Au3In/gallium nitride (000-1) interface / ML-r2SCAN with HSE06 band edges (remark: this method failed a lab check) / Schottky barrier Φn: 2.0 eV
LaPb3/α-Ga2O3(11-20) interface / ML-r2SCAN with HSE06 band edges (remark: this method failed a lab check) / Schottky barrier Φn: 0.7 eV
VNi3 on Cd2SeTe(001) / ML-r2SCAN with HSE06 band edges (remark: this method failed a lab check) / Schottky barrier Φn: 0.1 eV
Sc5Si3/silicon(001) interface, with segregated Al / ML-r2SCAN with HSE06 band edges (remark: this method failed a lab check) / Schottky barrier Φn: 0.2 eV
NbCrN/gallium arsenide (110) interface / ML-r2SCAN with HSE06 band edges (remark: this method failed a lab check) / Schottky barrier Φn: 0.5 eV
ZrNi2Si2 on InGaAs2(001) / ML-r2SCAN with HSE06 band edges (remark: this method failed a lab check) / Schottky barrier Φn: 0.0 eV
BaSi6/indium phosphide (110) interface / ML-r2SCAN with HSE06 band edges (remark: this method failed a lab check) / Schottky barrier Φn: 0.2 eV
copper disulfide/zinc oxide (000-1) interface / ML-r2SCAN with HSE06 band edges (remark: this method failed a lab check) / Schottky barrier Φn: 1.2 eV